A Va_Pt^0 center in Pt5Ir4Ag (Pbcn) (Pt-rich) was studied in ML-DFT-r2SCAN, where its E_form equals 0.86 eV.

A Va_Ag^0 center in RbAg2TaSb4 (Ama2) (Ag-rich) was studied in ML-DFT-r2SCAN, where its E_form equals 0.57 eV.

Within ML-r2SCAN+U, BaNi3(CO3)4 (R32) is found to have a shear elastic modulus of 38.4 GPa.

Within ML-HSE06 + spin-orbit coupling, Si0.6875Ge0.3125/In0.0625Al0.625Ga0.3125As0.9375Sb0.0625 on Si0.375Ge0.625(110) (remark: this method failed a lab check) is found to have a valence band offset E_v(Si0.6875Ge0.3125) − E_v(In0.0625Al0.625Ga0.3125As0.9375Sb0.0625) of 0.12 eV.

Within ML-HSE06 + spin-orbit coupling, the junction between AlGaSb (Al fraction 0.5625) and In0.9375Ga0.0625As0.875Sb0.125, strained to GaSb (001) (remark: this method failed a lab check) is found to have a conduction band offset E_c(In0.9375Ga0.0625As0.875Sb0.125) − E_c(Al0.5625Ga0.4375Sb) of -1.33 eV.

C12H8AgV2O4 (P2_1/c) was studied in ML-r2SCAN+rVV10, where its estimated band-gap energy equals 1.32 eV.

CsRbSmYS4 (Pmma) was studied in ML-DFT-r2SCAN, where its static dielectric constant κ equals 11.9.

AlYSiON glass (17.2 at.% Al, 17.2 at.% Y, 7.6 at.% Si, 40.6 at.% O and 17.4 at.% N) was studied in ML-DFT-r2SCAN (remark: a learned potential made the glass), where its ε(0) equals 13.3.